Calculated results with some random noise added

{"formula": "ordered crystalline InGaZnO4", "case": "interstitial Ta diffusion, q=+5", "xc": "approximate r2SCAN", "remark": "The r2SCAN search in the smaller supercell gave a path whose top lies 0.4 eV above this path's highest saddle in that same cell; In r2SCAN a form with the displaced host atom further from the guest, or the host further rearranged, lies up to 1.2 eV below the lowest compact form", "migration barrier (along [0 1 0]) [eV]": 1.58}